Formula	Method	Remark	Conduction-band offset (MgS minus AlP<sub>0.25</sub>Sb<sub>0.75</sub>) [eV]
AlP<sub>0.25</sub>Sb<sub>0.75</sub>/MgS interface, (001) orientation, at the in-plane lattice constant of Zn<sub>0.125</sub>Cd<sub>0.875</sub>Se	ML-HSE06 with spin–orbit coupling	this method failed a lab check	0.1